amorphous Si51Al43Sr6 oxide; ML-r2SCAN (remark: a learned potential made the glass); formation energy: -3.03 eV/atom
amorphous Si21S68Se11; ML-r2SCAN+D3 (remark: a learned potential made the glass); formation energy: -0.34 eV/atom
amorphous titanium silicon lanthanum oxide (Si/(Ti+Si+La) = 0.22, La/(Ti+Si+La) = 0.19); ML-r2SCAN (remark: a learned potential made the glass); formation energy: -3.10 eV/atom
a-As-Si-Sb (8 at.% Si and 7 at.% Sb, balance As); ML-r2SCAN+D3 (remark: a learned potential made the glass); formation energy: 0.00 eV/atom
amorphous Te64Al36 oxynitride with 29% N; ML-r2SCAN (remark: a learned potential made the glass); formation energy: -1.58 eV/atom
amorphous Ge21Te12Ga67; ML-r2SCAN+D3 (remark: a learned potential made the glass); formation energy: -0.28 eV/atom
amorphous lanthanum tantalum silicon oxide (Ta/(La+Ta+Si) = 0.35, Si/(La+Ta+Si) = 0.08); ML-r2SCAN (remark: a learned potential made the glass); formation energy: -3.37 eV/atom
a-Te-Sb-S (12 at.% Sb and 12 at.% S, balance Te); ML-r2SCAN+D3 (remark: a learned potential made the glass); formation energy: 0.06 eV/atom
a-Se-Ge-As (31 at.% Ge and 23 at.% As, balance Se); ML-r2SCAN+D3 (remark: a learned potential made the glass); formation energy: -0.07 eV/atom
amorphous Ga33Ge6Te61; ML-r2SCAN+D3 (remark: a learned potential made the glass); formation energy: -0.21 eV/atom
a-SiLaON (30.5 at.% Si, 7.2 at.% La, 43.6 at.% O and 18.7 at.% N); ML-r2SCAN (remark: a learned potential made the glass); formation energy: -2.44 eV/atom
amorphous La64Si36 oxynitride with 34% N; ML-r2SCAN (remark: a learned potential made the glass); formation energy: -2.71 eV/atom
amorphous aluminum silicon tantalum oxide (Si/(Al+Si+Ta) = 0.26, Ta/(Al+Si+Ta) = 0.12); ML-r2SCAN (remark: a learned potential made the glass); formation energy: -3.03 eV/atom
a-S-Ge-Ga (14 at.% Ge and 11 at.% Ga, balance S); ML-r2SCAN+D3 (remark: a learned potential made the glass); formation energy: -0.23 eV/atom
amorphous Si60Ta30Al10 oxynitride with 10% N; ML-r2SCAN (remark: a learned potential made the glass); formation energy: -2.71 eV/atom
amorphous Si72Y28 oxide; ML-r2SCAN (remark: a learned potential made the glass); formation energy: -3.15 eV/atom
amorphous As14Ge86; ML-r2SCAN+D3 (remark: a learned potential made the glass); formation energy: -0.11 eV/atom
a-Se-Ge-Si-S (32 at.% Ge, 14 at.% Si and 6 at.% S, balance Se); ML-r2SCAN+D3 (remark: a learned potential made the glass); formation energy: -0.22 eV/atom
a-SiTiYON (20.6 at.% Si, 11.3 at.% Ti, 2.4 at.% Y, 61.7 at.% O and 3.9 at.% N); ML-r2SCAN (remark: a learned potential made the glass); formation energy: -2.88 eV/atom
amorphous Ge32S64Te4; ML-r2SCAN+D3 (remark: a learned potential made the glass); formation energy: -0.24 eV/atom
a-Se-As-S (29 at.% As and 13 at.% S, balance Se); ML-r2SCAN+D3 (remark: a learned potential made the glass); formation energy: 0.00 eV/atom
amorphous Si11As17Se32Te40; ML-r2SCAN+D3 (remark: a learned potential made the glass); formation energy: -0.04 eV/atom
amorphous Si7Ge24As7Se62; ML-r2SCAN+D3 (remark: a learned potential made the glass); formation energy: -0.19 eV/atom
a-Se-S-Ge-Si-Ga (28 at.% S, 18 at.% Ge, 13 at.% Si and 9 at.% Ga, balance Se); ML-r2SCAN+D3 (remark: a learned potential made the glass); formation energy: -0.40 eV/atom